Rough figures, taken from calculations and perturbed at random.

The approximate HSE06 transition level below conduction band (0/-1) for a Sr–La defect pair (Sr_Hf–La_Hf) in ordered Hf₀.₅Zr₀.₅O₂ (Pc, no. 7, alloy with ordered site occupancy) (remark: the host may rearrange around La_Hf–Sr_Hf(-1)) is about 3.97 eV.
The approximate HSE06 result for the binding energy (positive if they attract) (between neutral defects) of an Y–C defect pair (Y_Al–C_N) in wurtzite aluminium nitride is about 0.7 eV.
The table lists the approximate HSE06 partition energy (inside Ge less inside Si) for B incorporated on Ge or Si sites at the boundary between the Ge layer and the underlying Si(111) (impurity sheet density 1.95×10¹⁴ cm⁻²) as -0.6 eV.
Method: approximate HSE06 with spin–orbit coupling; property: hole barrier from the first layer into the second; structure: the InₓGa₁₋ₓP (x = 0.1875)–In₀.₁₈₇₅Al₀.₈₁₂₅As₀.₅₆₂₅P₀.₄₃₇₅ heterointerface, coherently strained to (001)-oriented In₀.₁₈₇₅Ga₀.₈₁₂₅P; value: 0.13 eV.
For a (112̄2) grain boundary in Ru with interstitial O at site 3, the segregation energy per defect at the approximate r2SCAN (Ansatz, on a learned potential's structure, coarse mesh, cutoff ev: 650) level of theory is -0.08 eV.
For N migration by the vacancy mechanism in In2O3 (Ia-3, bixbyite, on O's site, paired with a vacancy of O, charge +1), the migration barrier (in all three dimensions) at the approximate HSE06 level of theory is about 1.72 eV.
The approximate r2SCAN+rVV10 work of separation for P21/c Ba2TiO4(001) on R-3m NaHoS2(10-14) is about 1.51 J/m².
Approximate r2SCAN predicts the binding energy (positive if they attract) (F_O(-1) + P_Si(-3) → F_O–P_Si(-4)) for a P–F defect pair (P_Si–F_O) in disilicon dinitride oxide (Cmc2₁, no. 36) (remark: some electrons of F_O–P_Si(-4) may be the host's own; F_O–P_Si(-4) may not be converged; some electrons of P_Si(-3) may be the host's own) to be about 1.33 eV.
The transition level above valence band (+2/+1) for a Si–Al defect pair (Si_Zr–Al_Zr) in monoclinic zirconium(IV) oxide (P2₁/c, no. 14) (remark: the host may rearrange around Al_Zr–Si_Zr(+1); the host may rearrange around Al_Zr–Si_Zr(+2)), according to approximate HSE06, is 0.7 eV.
In the case of B replacing Al or Ga at the interface of AlN grown on GaN(0001) (impurity sheet density 2.85×10¹⁴ cm⁻²), the segregation energy (from the interior of GaN) from approximate r2SCAN is about 0.04 eV.
Modelling an O–Ga defect pair (O_C–Ga_Si) in 4H-carborundum (P6₃mc, no. 186) with approximate HSE06, one finds that the binding energy (positive if they attract) (between neutral defects) is 3.2 eV.
In the case of a vacancy of Ca next to a vacancy of Ca in CaF2 (Fm-3m) (remark: the host may rearrange around v_Ca–v_Ca(0); the host may rearrange around v_Ca–v_Ca(-1)), the transition level below conduction band (0/-1) from approximate HSE06 is 7.72 eV.
